# A fitted model's guesses (not calculations)

1. La10Ni5O19 in Immm, #71, neutral O-site vacancy (V_O), O-rich limit: ML-r²SCAN defect formation energy 3.80 eV
2. Ge3Zr in Cmcm, #63, neutral Zr-site vacancy (V_Zr), Zr-rich limit: ML-r²SCAN defect formation energy 3.41 eV
3. Ge53Ti in F-43m, #216, neutral Ge-site vacancy (V_Ge), Ge-rich limit: ML-r²SCAN defect formation energy 2.13 eV
4. La2MoO6 in I41/acd, #142, neutral O-site vacancy (V_O), O-rich limit: ML-r²SCAN defect formation energy 4.59 eV
5. MgS41Sn18 in P1, #1, neutral S-site vacancy (V_S), S-rich limit: ML-r2SCAN+rVV10 defect formation energy 0.25 eV
6. Cd3O4Sr in Pm-3n, #223, neutral Cd-site vacancy (V_Cd), Cd-rich limit: ML-r²SCAN defect formation energy 4.03 eV
7. ordered GaSb0.5As0.5 in I-42d, #122, neutral Sb-site vacancy (V_Sb), Sb-rich limit: ML-r2SCAN+rVV10 defect formation energy 3.42 eV
8. Mg3Mo3O11Te in R3, #146, neutral O-site vacancy (V_O), O-rich limit: ML-r²SCAN defect formation energy 4.55 eV
9. Sc7Sn in Fm-3m, #225, neutral Sc-site vacancy (V_Sc), Sc-rich limit: ML-r²SCAN defect formation energy 1.18 eV
10. BiK2NaO6 in C2/m, #12, neutral O-site vacancy (V_O), O-rich limit: ML-r²SCAN defect formation energy 0.38 eV
11. BaCeO3 in Pm-3m, neutral O vacancy, O-rich: ML-r²SCAN defect formation energy 5.11 eV
12. AsBeHgO4 in P-1, #2, neutral O-site vacancy (V_O), O-rich limit: ML-r2SCAN+U defect formation energy 2.37 eV